formula; method; remark; mass per unit volume [g cm⁻³]
amorphous Ti28Si16Sb21Te35; ML-r²SCAN+rVV10; a learned potential made the glass; 5.23